| formula | space group | theory | remark | result |
|---|---|---|---|---|
| melt-quenched amorphous Nb18.6Sc10.9Hf2.6O67.9 | - | ML-r2SCAN+rVV10 | a learned potential made the glass | ΔE_f -3.22 eV atom⁻¹ |
| Cs2AgP | P-3 | ML-r2SCAN+rVV10 | - | shear modulus of elasticity 7.8 GPa |